CuUHfS₆ (P3̄1c); ML-r2SCAN+rVV10; hole mass: 1.31 m_e
Np(BH₄)₄ (Aea2); ML-r2SCAN meta-GGA; mean lattice thermal conductivity with one isotope of each element at 300 K by the Boltzmann equation in r2SCAN: 1.72 W/(m K)
CsLiNb₂Al₄O₁₂ (R3̄m), vanadium substitutional on Nb, in the growth limit that most favours this defect; ML-r2SCAN with HSE06 band edges (remark: further charges may be stable); formation energy with Fermi level in mid gap: 0.25 eV
MgZnMo₂N₄ (P3̄m1); ML-r2SCAN meta-GGA; electronic permittivity: 12.0